Compound & Symmetry & Case & Theory & Formation energy [eV] \\
\hline
ZnTi3La3Pt9 & P4/mmm & neutral V(La) defect, under lanthanum-rich conditions & ML-r²SCAN & 3.33 \\